Machine-learning estimates, not calculations

{"compound": "polar orthorhombic HfO2", "system": "nearest-neighbour configuration of O on the Hf sublattice and H at an interstitial site", "method": "estimated HSE06", "binding energy of the +3 complex [eV]": 0.69}
{"compound": "2H-AlN", "system": "complex of a lithium atom occupying an aluminum site and a Co_i interstitial", "method": "ML-HSE06", "association energy for Li_Al(-2) + Co_i(+1) → Li_Al–Co_i(-1) [eV]": 2.02}
{"compound": "alpha-Al2O3", "space_group": "R-3c", "system": "Cu_i-O_i complex", "method": "ML-estimated HSE06", "binding energy in the neutral charge state [eV]": 4.56}
{"compound": "low quartz (SiO2)", "system": "Be_Si substitution next to a N_O substitution", "method": "surrogate HSE06", "complex binding energy for total charge -2 [eV]": -0.03}